Estimates from a network trained on simulations for known or invented materials (not calculations):

ML-r²SCAN gives MnPd<sub>12</sub>Mg<sub>3</sub> (P4/mmm, #123) a ρ<sub>0λ</sub> product of 10.5 ×10⁻¹⁶ Ω m².